Learned estimates of DFT results (not calculations):

We ran ML-r2SCAN+U on Ni₃PdPt₂O₉ (P3c1) and found that its magnetisation is 0.01 T.

We ran ML-r²SCAN on CaEu₂Si₂Ni (R3̄) and found that its magnetisation is 1.26 T.